Machine-learning estimates, not calculations

compound	functional	remark	interface separation energy [J/m^2]
P6/mmm TaB2(10-11) on Pnma Ca3SiO(110)	estimated r²SCAN+rVV10	this method failed a lab check: work of separation	1.6
delafossite PtCoO₂(01-12)/cubic YNiBi(110)	estimated r²SCAN+rVV10	this method failed a lab check: work of separation	2.7